# Learned estimates of DFT results for known or invented materials (not simulated directly)

compound & functional & remark & formation energy per atom (ΔE$_f$) [eV/atom] \\
\hline
non-crystalline S$_{45}$Ga$_{21}$Ge$_{18}$Se$_{16}$ & ML-r²SCAN+D3 & a learned potential made the glass & -0.5 \\
amorphous As80La20 oxide & ML-r2SCAN & a learned potential made the glass & -2.2 \\
non-crystalline Se$_{79}$As$_{15}$Si$_6$ & ML-r²SCAN+D3 & a learned potential made the glass & 0.0 \\
amorphous Ge41Y39Sc20 oxide & ML-r2SCAN & a learned potential made the glass & -3.0 \\
non-crystalline SiO$_2$-Al$_2$O$_3$-Sc$_2$O$_3$ (18.8 mol% Al$_2$O$_3$ and 6.3 mol% Sc$_2$O$_3$, balance SiO$_2$) & ML-r2SCAN & a learned potential made the glass & -3.0 \\
non-crystalline Te$_{58}$Ga$_{36}$Sb$_6$ & ML-r²SCAN+D3 & a learned potential made the glass & -0.3 \\
non-crystalline Se$_{34}$Ge$_{31}$Te$_{16}$Si$_{12}$Sb$_7$ & ML-r²SCAN+D3 & a learned potential made the glass & -0.1 \\
non-crystalline La$_2$O$_3$-MgO-Al$_2$O$_3$-SiO$_2$ (25.7 mol% La$_2$O$_3$, 15.3 mol% SiO$_2$ and 13.2 mol% Al$_2$O$_3$, balance MgO) & ML-r2SCAN & a learned potential made the glass & -3.3 \\